# Surrogate-model predictions

Within ML-r²SCAN+rVV10 with HSE06 band edges, P-6m2 WC(10-10) on P4/nmm LaOF(001) (remark: this method failed a lab check) is found to have an n-type Schottky barrier of 3.9 eV.
Within ML-r²SCAN+rVV10 with HSE06 band edges, P-6m2 ZrTe(10-11) on Fd-3m C(100), fit 2 (remark: this method failed a lab check) is found to have an n-type Schottky barrier of 4.2 eV.
Within ML-r²SCAN+rVV10 with HSE06 band edges, a hexagonal TaS2(0001) contact on c-BN(100) (remark: this method failed a lab check) is found to have an n-type Schottky barrier of 4.4 eV.
P63/mmc Sm(0001) on R3c LiTaO3(11-20) was studied in ML-r²SCAN+rVV10 with HSE06 band edges (remark: this method failed a lab check; 4f levels left out), where its n-type Schottky barrier equals 0.5 eV.
Within ML-r²SCAN+rVV10 with HSE06 band edges, a 413 MAX phase AlTi4N3(0001) contact on orthorhombic TaVO5(010) (remark: this method failed a lab check) is found to have an n-type Schottky barrier of 0.0 eV.
Within ML-r²SCAN+rVV10 with HSE06 band edges, a L12 CuAu3(110) contact on orthorhombic In4Se3(010) (remark: this method failed a lab check) is found to have an n-type Schottky barrier of 0.2 eV.
a WC-type MoP(10-10) contact on tetragonal AgYTe2(100) was studied in ML-r²SCAN+rVV10 with HSE06 band edges (remark: this method failed a lab check), where its n-type Schottky barrier equals 0.9 eV.
a cubic LaTe(100) contact on cubic CaO(100) was studied in ML-r²SCAN+rVV10 with HSE06 band edges (remark: this method failed a lab check), where its n-type Schottky barrier equals 1.4 eV.